Rough figures, taken from calculations and perturbed at random.

For reference, the approximate HSE06 relative energy (Si site in bulk-like Si0.5Ge0.5 vs. main interface site) for substitutional Zn on Ge or Si sites at the Si0.5Ge0.5/Ge(001) interface (1.55×10¹⁴ atoms/cm²) (remark: the alloy is an ordered stand-in) is about 0.35 eV.
The predicted solute energy relative to the main interface site (substituted for Ge, second atomic layer on the Si0.75Ge0.25 side) for an interfacial In_Ge or In_Si defect in the Si0.75Ge0.25/Si(110) heterostructure (1.19×10¹⁴ atoms/cm²) (remark: the alloy is an ordered stand-in), using approximate r²SCAN, is 0.03 eV.
For Mn in place of Ga or In at the interface of In0.25Ga0.75As on GaAs(001) (1.56×10¹⁴ per cm²), the approximate r²SCAN solute energy relative to the main interface site (substituted for Ga, second atomic layer on the In0.25Ga0.75As side) is 0.00 eV.
Within approximate r²SCAN, the substitutional dopant energy in the sixth germanium atomic layer from the interface, referenced to the primary interface site for substitutional B on Ge or Si sites at the Si0.5Ge0.5/Ge(001) interface (1.55×10¹⁴ atoms/cm²) (remark: the alloy is an ordered stand-in) comes to 0.01 eV.
This section concerns an interfacial Tl_Ge or Tl_Si defect in the Si0.5Ge0.5/Si(111) heterostructure (1.95×10¹⁴ atoms/cm²) (remark: the alloy is an ordered stand-in), whose total energy with the impurity replacing Ge in the first atomic layer of Si0.5Ge0.5 minus that with it at the main interface site in approximate r²SCAN is 0.1 eV.
[approximate HSE06] The energy of an interstitial in In0.5Ga0.5As away from the interface, relative to the main interface site for H as an interstitial at the interface of In0.5Al0.5As on In0.5Ga0.5As(001) (1.44×10¹⁴ per cm²) is about 0.03 eV.
For reference, the approximate HSE06 energy of an interstitial in GaAs away from the interface, relative to the main interface site for interstitial Cl at the In0.5Ga0.5P/GaAs(001) interface (1.56×10¹⁴ atoms/cm²) is about 0.40 eV.
According to approximate r²SCAN, the relative energy (Ge-site substitution in the 6th Si0.75Ge0.25 atomic layer vs. main interfacial site) for S in place of Ge or Si at the interface of Si on Si0.75Ge0.25(001) (1.66×10¹⁴ per cm²) (remark: the alloy is an ordered stand-in) equals 0.0 eV.
We report the approximate HSE06 energy of an interstitial in Si0.75Ge0.25 away from the interface, relative to the main interface site for interstitial Cl at the Si0.75Ge0.25/Si(110) interface (1.19×10¹⁴ atoms/cm²) (remark: the alloy is an ordered stand-in) as about 0.05 eV.
The predicted relative energy (Al site in bulk-like Al0.5Ga0.5As vs. main interface site) for interfacial Cd occupying Al or Ga lattice sites in the Al0.5Ga0.5As/GaAs(001) heterostructure (1.56×10¹⁴ atoms/cm²), using approximate r²SCAN, is about 0.1 eV.
We report the approximate r²SCAN relative energy when substituting for Si in the 5th Si atomic layer (main interface site = 0) for Mg in place of Ge or Si at the interface of Si0.75Ge0.25 on Si(110) (1.19×10¹⁴ per cm²) (remark: another sort of site lies lower; the alloy is an ordered stand-in) as 0.15 eV.
Checked the approximate HSE06 ΔE vs. main interface site (Ga site, In0.5Ga0.5As atomic layer 4) for Cd_Al, Cd_Ga or Cd_In at the In0.5Al0.5As/In0.5Ga0.5As(001) interface (1.44×10¹⁴ atoms/cm²) and got 0.0 eV.
The approximate r²SCAN functional places the E(interstitial at interface) − E(main interface site) for Br as an interstitial at the interface of Ge on Si(001) (1.69×10¹⁴ per cm²) at about -0.05 eV.
We consider Cd_Al, Cd_Ga or Cd_In at the In0.5Al0.5P/In0.5Ga0.5P(001) interface (1.55×10¹⁴ atoms/cm²), for which the approximate HSE06 solute energy relative to the main interface site (substituted for Ga, second atomic layer on the In0.5Ga0.5P side) is 0.03 eV.
The approximate r²SCAN E(Si site, interior of Si) − E(main interface site) for bismuth occupying germanium or silicon sites at the interface of silicon grown on (001)-oriented Si0.75Ge0.25 (1.66×10¹⁴ atoms/cm²) (remark: the alloy is an ordered stand-in) is about 0.11 eV.
As for Sb in place of Ge or Si at the interface of Si0.5Ge0.5 on Si(111) (1.95×10¹⁴ per cm²) (remark: the alloy is an ordered stand-in), the E(Si site, interior of Si) − E(main interface site) with approximate r²SCAN comes out at about 0.0 eV.
Note that the approximate r²SCAN total energy with the impurity replacing Al in the first atomic layer of In0.5Al0.5As minus that with it at the main interface site for Mg_Al, Mg_Ga or Mg_In at the In0.5Al0.5As/In0.5Ga0.5As(001) interface (1.44×10¹⁴ atoms/cm²) is about 0.10 eV.
